A fitted model's guesses for materials that may not exist (not calculations)

Crystal	Space group	Functional	Volume [Å³/atom]
ordered Ca7Sb0.75P0.25	#11	ML-r2SCAN meta-GGA	39.3
Ni2Ag2MoPbAu	R3m	ML-r2SCAN meta-GGA	16.8
Mg10Hg3RuBr30	#162	ML-r2SCAN+rVV10	27.4
Ge9As3W3N13	#71	ML-r2SCAN meta-GGA	13.1